Machine-learning estimates for materials that may not exist (not simulated directly).

According to an ML model of a dielectric-dependent hybrid + spin-orbit coupling, the KTaxNb1−xO3 (x = 0.5)–SrHfxSn1−xO3 (x = 0.75) heterointerface, coherently strained to (001)-oriented NaNbO3 (remark: this method failed a lab check) has a valence-band offset (KTa0.5Nb0.5O3 minus SrHf0.75Sn0.25O3) of 0.3 eV. According to an ML model of a dielectric-dependent hybrid + spin-orbit coupling, β-Al1.25Ga0.75O3/β-Al0.75In0.25GaO3 on β-Ga2O3(010) (remark: this method failed a lab check) has a valence-band offset (β-Al1.25Ga0.75O3 minus β-Al0.75In0.25GaO3) of -0.1 eV. According to an ML model of a dielectric-dependent hybrid + spin-orbit coupling, the PbTiO3–AgTaO3 heterointerface, coherently strained to (001)-oriented LSAT (remark: this method failed a lab check) has a valence-band offset (PbTiO3 minus AgTaO3) of 0.5 eV. According to an ML model of a dielectric-dependent hybrid + spin-orbit coupling, Ba0.5Sr0.5ZrO3/PbTiO3 on YInO3(001) (remark: this method failed a lab check) has a valence-band offset (Ba0.5Sr0.5ZrO3 minus PbTiO3) of -1.5 eV. At the ML model of a dielectric-dependent hybrid + spin-orbit coupling level, the CaxPb1−xHfO3 (x = 0.5)–BaxPb1−xHfO3 (x = 0.5) heterointerface, coherently strained to (001)-oriented GdScO3 (remark: this method failed a lab check) shows a valence-band offset (Ca0.5Pb0.5HfO3 minus Ba0.5Pb0.5HfO3) of 0.6 eV. According to an ML model of a dielectric-dependent hybrid + spin-orbit coupling, the β-(InxGa1−x)2O3 (x = 0.125)–β-(AlxGa1−x)2O3 (x = 0.75) heterointerface, coherently strained to (010)-oriented β-Ga2O3 (remark: this method failed a lab check) has a valence-band offset (β-In0.25Ga1.75O3 minus β-Al1.5Ga0.5O3) of 0.1 eV. According to an ML model of a dielectric-dependent hybrid + spin-orbit coupling, the β-AlGaO3–β-Ga2O3 heterointerface, coherently strained to (−201)-oriented β-Al0.25In0.5Ga1.25O3 (remark: this method failed a lab check) has a valence-band offset (β-AlGaO3 minus β-Ga2O3) of -0.1 eV. At the ML model of a dielectric-dependent hybrid + spin-orbit coupling level, the β-Ga2O3–β-(AlxGa1−x)2O3 (x = 0.75) heterointerface, coherently strained to (−201)-oriented β-Ga2O3 (remark: this method failed a lab check) shows a valence-band offset (β-Ga2O3 minus β-Al1.5Ga0.5O3) of 0.4 eV. At the ML model of a dielectric-dependent hybrid + spin-orbit coupling level, the BiScO3–KNbxSb1−xO3 (x = 0.25) heterointerface, coherently strained to (001)-oriented KTa0.25Nb0.75O3 (remark: this method failed a lab check) shows a valence-band offset (BiScO3 minus KNb0.25Sb0.75O3) of 1.2 eV. According to an ML model of a dielectric-dependent hybrid + spin-orbit coupling, SrZr0.5Ti0.5O3/PbTiO3 on PbTiO3(001) (remark: this method failed a lab check) has a valence-band offset (SrZr0.5Ti0.5O3 minus PbTiO3) of -1.3 eV. At the ML model of a dielectric-dependent hybrid + spin-orbit coupling level, the Ba0.5Pb0.5Hf0.5Ti0.5O3–La0.5Bi0.5In0.5Y0.5O3 heterointerface, coherently strained to (001)-oriented Sr0.5Pb0.5Hf0.75Ti0.25O3 (remark: this method failed a lab check) shows a valence-band offset (Ba0.5Pb0.5Hf0.5Ti0.5O3 minus La0.5Bi0.5In0.5Y0.5O3) of -0.3 eV. According to an ML model of a dielectric-dependent hybrid + spin-orbit coupling, the β-AlxIn1−xGaO3 (x = 0.5)–β-(AlxGa1−x)2O3 (x = 0.25) heterointerface, coherently strained to (010)-oriented β-Al0.5Ga1.5O3 (remark: this method failed a lab check) has a valence-band offset (β-Al0.5In0.5GaO3 minus β-Al0.5Ga1.5O3) of 0.2 eV. According to an ML model of a dielectric-dependent hybrid + spin-orbit coupling, the NaSbO3–SrHfO3 heterointerface, coherently strained to (001)-oriented SrTiO3 (remark: this method failed a lab check) has a valence-band offset (NaSbO3 minus SrHfO3) of -0.5 eV. At the ML model of a dielectric-dependent hybrid + spin-orbit coupling level, β-Al1.5Ga0.5O3/β-Ga2O3 on β-Ga2O3(−201) (remark: this method failed a lab check) shows a valence-band offset (β-Al1.5Ga0.5O3 minus β-Ga2O3) of -0.3 eV. According to an ML model of a dielectric-dependent hybrid + spin-orbit coupling, BaTiO3/PbHf0.25Sn0.75O3 on BaHf0.5Ge0.5O3(001) (remark: this method failed a lab check) has a valence-band offset (BaTiO3 minus PbHf0.25Sn0.75O3) of -0.2 eV. At the ML model of a dielectric-dependent hybrid + spin-orbit coupling level, LaAl0.75Sc0.25O3/KTaO3 on La0.5Y0.5Ga0.25Sc0.75O3(001) (remark: this method failed a lab check) shows a valence-band offset (LaAl0.75Sc0.25O3 minus KTaO3) of 0.1 eV. At the ML model of a dielectric-dependent hybrid + spin-orbit coupling level, the Sr0.5Pb0.5Hf0.5Sn0.5O3–CaSnO3 heterointerface, coherently strained to (001)-oriented SrTiO3 (remark: this method failed a lab check) shows a valence-band offset (Sr0.5Pb0.5Hf0.5Sn0.5O3 minus CaSnO3) of 1.5 eV. At the ML model of a dielectric-dependent hybrid + spin-orbit coupling level, the KTaO3–NaNbO3 heterointerface, coherently strained to (001)-oriented La0.5Y0.5Ga0.5Sc0.5O3 (remark: this method failed a lab check) shows a valence-band offset (KTaO3 minus NaNbO3) of -0.1 eV. At the ML model of a dielectric-dependent hybrid + spin-orbit coupling level, the β-Al0.5In0.25Ga1.25O3–β-(AlxGa1−x)2O3 (x = 0.625) heterointerface, coherently strained to (001)-oriented β-Ga2O3 (remark: this method failed a lab check) shows a valence-band offset (β-Al0.5In0.25Ga1.25O3 minus β-Al1.25Ga0.75O3) of 0.3 eV. At the ML model of a dielectric-dependent hybrid + spin-orbit coupling level, the BaSnxTi1−xO3 (x = 0.5)–CaZrO3 heterointerface, coherently strained to (001)-oriented CaTiO3 (remark: this method failed a lab check) shows a valence-band offset (BaSn0.5Ti0.5O3 minus CaZrO3) of 0.0 eV. At the ML model of a dielectric-dependent hybrid + spin-orbit coupling level, the β-Al2O3–β-Al1.25In0.5Ga0.25O3 heterointerface, coherently strained to (010)-oriented β-Al0.25Ga1.75O3 (remark: this method failed a lab check) shows a valence-band offset (β-Al2O3 minus β-Al1.25In0.5Ga0.25O3) of 0.0 eV. According to an ML model of a dielectric-dependent hybrid + spin-orbit coupling, the β-(InxGa1−x)2O3 (x = 0.25)–β-Al0.5In0.25Ga1.25O3 heterointerface, coherently strained to (010)-oriented β-Al0.75In0.5Ga0.75O3 (remark: this method failed a lab check) has a valence-band offset (β-In0.5Ga1.5O3 minus β-Al0.5In0.25Ga1.25O3) of -0.1 eV. According to an ML model of a dielectric-dependent hybrid + spin-orbit coupling, Na0.5Ag0.5SbO3/LaAl0.25Sc0.75O3 on KTaO3(001) (remark: this method failed a lab check) has a valence-band offset (Na0.5Ag0.5SbO3 minus LaAl0.25Sc0.75O3) of 0.5 eV. According to an ML model of a dielectric-dependent hybrid + spin-orbit coupling, the SrZrxSn1−xO3 (x = 0.25)–LaScO3 heterointerface, coherently strained to (001)-oriented SrSnO3 (remark: this method failed a lab check) has a valence-band offset (SrZr0.25Sn0.75O3 minus LaScO3) of -0.6 eV.